pyrochlore bismuth iridate (111)/titanium dioxide (110) [P42/mnm] interface by ML-r²SCAN+rVV10 (remark: this method failed a lab check) → separation work 1.21 J/m²
face-centered cubic aluminum (110)/monoclinic lanthanum niobate (22-1) interface by ML-r²SCAN+rVV10 (remark: this method failed a lab check) → separation work 1.14 J/m²
R-3m CaCN2(01-12) on Fm-3m GeTe(110) by ML-r²SCAN+rVV10 (remark: this method failed a lab check) → separation work 0.37 J/m²
P42/mnm SnO2(100) on R-3m Cs2O(10-14) by ML-r²SCAN+rVV10 (remark: this method failed a lab check) → separation work 0.79 J/m²
MgCu2-type NdPt2 (111)/t-HfO2 (100) interface, fit 4 by ML-r²SCAN+rVV10 (remark: this method failed a lab check) → separation work 2.17 J/m²
hexagonal tungsten carbide (10-10)/tetragonal dimolybdenum nitride (100) interface, fit 2 by ML-r²SCAN+rVV10 (remark: this method failed a lab check) → separation work 4.68 J/m²
tetragonal AlInAs2 (112) [zincblende (110)]/bixbyite lutetium oxide (110) interface by ML-r²SCAN+rVV10 (remark: this method failed a lab check) → separation work 0.92 J/m²
orthorhombic dimolybdenum carbide (010)/orthorhombic germanium monosulfide (100) interface by ML-r²SCAN+rVV10 (remark: this method failed a lab check) → separation work 2.27 J/m²
trigonal cadmium metaarsenate (10-10)/orthorhombic strontium zirconate (001) interface by ML-r²SCAN+rVV10 (remark: this method failed a lab check) → separation work 1.87 J/m²
Im-3m Ta(110) on I4/mmm TaNi2(001) by ML-r²SCAN+rVV10 (remark: this method failed a lab check) → separation work 5.41 J/m²
tetragonal molybdenum dioxide (100)/hexagonal chromium antimonide (10-11) interface by ML-r²SCAN+rVV10 (remark: this method failed a lab check) → separation work 1.71 J/m²
face-centered cubic platinum (111)/cubic potassium chloride (100) interface by ML-r²SCAN+rVV10 (remark: this method failed a lab check) → separation work 0.51 J/m²
cubic TiW (110) [bcc (110)]/rhombohedral bismuth ferrite (11-20) interface by ML-r²SCAN+rVV10 (remark: this method failed a lab check) → separation work 4.30 J/m²
orthorhombic dimolybdenum carbide (101)/hexagonal cadmium sulfide (0001)A interface by ML-r²SCAN+rVV10 (remark: this method failed a lab check) → separation work 2.33 J/m²
Fm-3m K2Pt(111) on Pm-3m BaSnO3(110) by ML-r²SCAN+rVV10 (remark: this method failed a lab check) → separation work 0.65 J/m²
silica (101) [P43212]/tetragonal InGaAs2 (112) [zincblende (110)] interface, fit 4 by ML-r²SCAN+rVV10 (remark: this method failed a lab check) → separation work 1.48 J/m²
silica (001) [I-42d]/trigonal bismuth phosphate (10-10) interface by ML-r²SCAN+rVV10 (remark: this method failed a lab check) → separation work 1.63 J/m²
trigonal zirconium disulfide (0001)/CrVO4-type indium vanadate (001) interface by ML-r²SCAN+rVV10 (remark: this method failed a lab check) → separation work 0.44 J/m²
full-Heusler Co2FeAl (100)/rhombohedral nickel carbide (01-12) interface by ML-r²SCAN+rVV10 (remark: this method failed a lab check) → separation work 4.83 J/m²
I4/mmm Ba2ZrS4(001) on P2/c YTaO4(001), fit 4 by ML-r²SCAN+rVV10 (remark: this method failed a lab check) → separation work 0.82 J/m²
P4/nmm AcOBr(001) on Fm-3m Tl2PtCl6(100) by ML-r²SCAN+rVV10 (remark: this method failed a lab check) → separation work 0.23 J/m²
trigonal tin disulfide (0001)/cubic PtSn2 (111) interface by ML-r²SCAN+rVV10 (remark: this method failed a lab check) → separation work 0.45 J/m²
Pm-3m Ni3Ge(100) on Cc Cu2GeSe3(010) by ML-r²SCAN+rVV10 (remark: this method failed a lab check) → separation work 2.79 J/m²
hexagonal tantalum disulfide (0001)/cubic sodium fluoride (100) interface by ML-r²SCAN+rVV10 (remark: this method failed a lab check) → separation work 0.25 J/m²